Estimates, from a fitted model

Columns: ML-estimated band gap energy [eV]; ML-estimated Debye temperature Θ_D [K]
Fe2Y0.25B0.75P3O12 | 3.33, 530
Ge0.42Sn0.58Te | 0.44, 170
Mg3O4Cr | 3.42, 820
Cd0.29Sr0.71Se | 2.68, 230
OsP1.8As0.2 | 1.07, 510
Hg0.59Bi0.41O | 2.17, 160
V5S7.9Se0.1 | 0.27, 410
SrTa2P2O11 | 4.05, 420
KYGeS3.4Se0.6 | 2.84, 240
Lu0.6Tm0.4RuS4 | 1.07, 320
Rh2Mo0.97W0.03O6 | 0.71, 460
I41/amd Lu0.28Dy0.72VO4 | 3.64, 410
PbSe0.59S0.41 | 0.27, 170
C2/m Y4Te3Se4 | 1.13, 210
Si0.92Ge0.08O2 | 7.89, 560
KCaP | 1.69, 300